Estimates for ideal, clean interfaces

niobium monoxide (100) covered by MgPd(100); surrogate r²SCAN+rVV10; work of separation per unit area: 3.3 J/m^2